Predictions of a model fitted to DFT for possibly hypothetical materials (not calculations).

## Tl3TeSe4 (P-43m)
ML-r²SCAN results
ε″ (interband, 5 eV): 6.41